Estimated by a model fitted to DFT

{"formula": "monoclinic HfO2", "case": "Nb_Hf-Nb_Hf pair", "xc": "ML-predicted HSE06", "remark": "shallow levels aren't counted", "position of the +1/0 level above the VBM [eV]": 3.73}
{"formula": "4H-SiC", "case": "one Fe atom in an interstitial position next to an extra C atom between lattice sites", "xc": "estimated HSE06", "remark": "shallow levels aren't counted", "transition level above valence band (+1/0) [eV]": 1.77}